Machine-learning estimates, not calculations

When Fm-3m HfC(100) on I4/mmm Ba2ZrO4(001) is calculated with ML-predicted r2SCAN+rVV10 (remark: this method failed a lab check: work of separation), the work of separation is 0.65 J/m².